Machine-learning estimates, not calculations

{"formula": "TiSb₂ (110)/Pd₅B₂ (201) stack", "xc": "ML-predicted r2SCAN+rVV10", "work of separation [J m-2]": 2.6}
{"formula": "Zr₅Te₄ (100)/KLaO₂ (10-14) stack", "xc": "ML-predicted r2SCAN+rVV10", "remark": "this method failed a lab check: work of separation", "work of separation [J m-2]": 0.3}
{"formula": "Rh (111) coating on ZrSi₂ (001)", "xc": "ML-predicted r2SCAN+rVV10", "remark": "this method has passed no lab check, and failed one on pairs that react", "work of separation [J m-2]": 4.5}
{"formula": "Ti₂Se (010)/NbAs (101) stack", "xc": "ML-predicted r2SCAN+rVV10", "work of separation [J m-2]": 3.5}
{"formula": "TiN (001) coating on corundum-structured In₂O₃ (11−20)", "xc": "ML-predicted r2SCAN+rVV10", "remark": "this method failed a lab check: a work of adhesion's change between two substrates", "work of separation [J m-2]": 1.9}
{"formula": "Nb (110) coating on HfGeO₄ (001)", "xc": "ML-predicted r2SCAN+rVV10", "remark": "this method failed a lab check: a work of adhesion's change between two substrates", "work of separation [J m-2]": 3}
{"formula": "Pb (001) coating on MoO₂ (100)", "xc": "ML-predicted r2SCAN+rVV10", "remark": "this method has passed no lab check, and failed one on pairs that react", "work of separation [J m-2]": 0.7}
{"formula": "AgScO₂ (01-12)/K₂SiF₆ (111) stack", "xc": "ML-predicted r2SCAN+rVV10", "work of separation [J m-2]": 0.4}
{"formula": "CoAl(110) on ZrN(001) (rock salt structure)", "xc": "ML-predicted r2SCAN+rVV10", "remark": "this method has passed no lab check, and failed one on pairs that react", "work of separation [J m-2]": 2.7}
{"formula": "HfRu (111)/BaHBr (001) stack", "xc": "ML-predicted r2SCAN+rVV10", "remark": "this method failed a lab check: work of separation", "work of separation [J m-2]": 0.8}
{"formula": "Ca₂ZnN₂ (001)/SrO₂ (001) stack", "xc": "ML-predicted r2SCAN+rVV10", "work of separation [J m-2]": 1.2}
{"formula": "ZrRu (111)/ZrPtGe (100) stack", "xc": "ML-predicted r2SCAN+rVV10", "work of separation [J m-2]": 4.4}
{"formula": "BeTe (111)B/AlAs (111)A stack", "xc": "ML-predicted r2SCAN+rVV10", "work of separation [J m-2]": 2}
{"formula": "SrZn₂As₂ (10-11)/Ca₂GeO₄ (100) stack", "xc": "ML-predicted r2SCAN+rVV10", "work of separation [J m-2]": 0.8}
{"formula": "RuB₂ (001)/ScRh₃ (111) stack", "xc": "ML-predicted r2SCAN+rVV10", "work of separation [J m-2]": 4.3}
{"formula": "ZrS (001)/Cr (100) stack", "xc": "ML-predicted r2SCAN+rVV10", "work of separation [J m-2]": 1.5}